Estimates, from a fitted model

Columns: ML-estimated coefficient of linear thermal expansion [10⁻⁶/K]; ML-estimated hardness [GPa]
Re₀.₅Mo₀.₅ intermetallic | 6.6, 4.5
YHO₂ | 10.5, 5.1
magnesium gallium oxide (Mg₀.₆Ga₂.₄O₄) | 5.2, 10
Eu3Ge2Mg2 | 17.0, 2.7
KWO3 | 7.5, 10
NaPrSe₂O₈ | 15.7, 3.1
NdGe₂Ag [Cmcm, no. 63] | 14.8, 3.2
RbScSe2O8 | 19.4, 2.8
niobium manganese selenide (Nb₆MnSe₈) | 11.6, 4.1
sodium potassium bromide (Na₀.₆K₀.₄Br) [Fm3̄m, no. 225] | 40.1, 0.12
manganese lanthanum gallium carbide (Mn₄La₂Ga₃C₃) | 13.5, 5.2